# Properties predicted by machine learning for possibly hypothetical materials (not simulated directly)

formula, symmetry, method, remark, result
KSr(CO3)F, No. 189, ML-r2SCAN, -, static dielectric constant ε_0 7
Cu3AgBr3Cl, No. 53, ML-r2SCAN+rVV10, -, effective hole mass 2.6 m₀
SiZn4, No. 87, ML-r2SCAN, -, plasma energy ħω_p 9.2 eV
GaAsSe3, No. 36, ML-optB88-vdW, -, formation energy -0.3 eV atom⁻¹
AlSb0.75As0.25/Ga0.4375In0.5625As interface (substrate: InP(001)), -, ML-HSE06 + spin-orbit coupling, this method failed a lab check, valence-band offset (AlAs0.25Sb0.75 minus In0.5625Ga0.4375As) 0.2 eV
LaGaO3/LaScO3 on Ba0.5Sr0.5Hf0.25Sn0.75O3(001), -, an ML model of a dielectric-dependent hybrid + spin-orbit coupling, this method failed a lab check, conduction-band offset (LaScO3 minus LaGaO3) 0.8 eV
Rb5Cl2F3, C2/m, "ML-r2SCAN, quasi-harmonic to first order", -, direction-averaged linear expansion coefficient α_L(300 K) computed with the r2SCAN functional 31 ×10⁻⁶ K⁻¹
Mo(110) contact to monolayer HfSe2, -, ML-r2SCAN+rVV10, -, W_ad (unrelaxed) 1.6 J/m²
Ca2NbCu2Si3, No. 166, ML-r2SCAN, -, plasma energy ħω_p 3.1 eV
SrCu2P2(0001), No. 187, ML-r2SCAN, -, E_vac − E_F 4.0 eV
Y2Pd3P(011), No. 69, ML-RPBE, -, DFT-RPBE OOH adsorption energy 1.9 eV
La2VBiO6, P63/m, ML-r2SCAN+U and HSE06, -, high-frequency relative permittivity 4.8